Estimates for ideal, clean interfaces

Pd3B(001)/Nb4AlC3(0001) stack by surrogate r²SCAN+rVV10 => ideal work of separation 4.1 J m-2